crystal, symmetry, theory, predicted electronic band gap Eg with SOC included [eV]
trigonal La3Al5ZrO14, P321, ML-r2SCAN meta-GGA, 5.06
trigonal TlGeAs, P-3m1, ML-r2SCAN+rVV10, 0.00
tetragonal Ca2Pd4GaSn3, P-4m2, ML-r2SCAN meta-GGA, 0.00
monoclinic Ba8Mn8O21, Pm, ML-r2SCAN+U, 1.56